SnInO$_3$ [P$\bar{3}$1m, #162], (10$\bar{1}$2) surface / ML-r2SCAN / valence band maximum below the vacuum level: 6.04 eV
CdGe$_2$Pb$_4$N$_2$O$_8$ [I$\bar{4}$2m, #121], (001) surface, from the bulk band edges / ML-HSE06 / valence band maximum below the vacuum level: 5.40 eV
V$_2$BiZr$_6$As$_3$ [C2/m, #12] / ML-r²SCAN+rVV10 / predicted band gap: 0.00 eV
MnPdIrBi [F-43m] / ML-r2SCAN / shear modulus: 22.9 GPa
Sr0.5Ca0.5ZrO3/Ba0.5Ca0.5SnO3 on LaScO3(001) / an ML model of a dielectric-dependent hybrid with spin–orbit coupling (remark: this method failed a lab check) / valence band lineup (Sr$_{0.5}$Ca$_{0.5}$ZrO$_3$ measured from Ba$_{0.5}$Ca$_{0.5}$SnO$_3$): 0.16 eV
Mg2(PO4)Cl [Pna21] / ML-r2SCAN / m$_h$: 8.5 mₑ
Sn$_3$S$_5$ [Cc, #9] / ML-HSE06 / electronic contribution to the dielectric constant: 7.49
Ga$_4$Nb$_{12}$SrN$_3$ [P312, #149] / ML-r2SCAN / shear modulus: 70 GPa